According to ML-HSE06 + spin-orbit coupling, the In<sub>0.875</sub>Al<sub>0.125</sub>As<sub>0.8125</sub>Sb<sub>0.1875</sub>–In<sub>0.6875</sub>Al<sub>0.3125</sub>As<sub>0.875</sub>Sb<sub>0.125</sub> heterointerface grown on GaSb(001) (remark: this method failed a lab check) has a conduction band offset ΔE<sub>c</sub> (positive if lower in the first layer) of 0.19 eV.